Machine-learning estimates for possibly hypothetical materials (not calculations)

Formula & Functional & Remark & Hole barrier from the first layer into the second [eV] \\
\hline
junction between In₀.₇₅Al₀.₂₅As₀.₄₃₇₅P₀.₅₆₂₅ and InₓGa₁₋ₓAs (x = 0.875), (001) orientation, at the in-plane lattice constant of ZnTe & ML-HSE06 with spin–orbit coupling & this method failed a lab check & -0.22 \\
junction between In₀.₁₂₅Al₀.₈₁₂₅Ga₀.₀₆₂₅As₀.₄₃₇₅P₀.₅₆₂₅ and AlAs₁₋ₓPₓ (x = 0.8125), (001) orientation, at the in-plane lattice constant of GaAs & ML-HSE06 with spin–orbit coupling & this method failed a lab check & 0.16 \\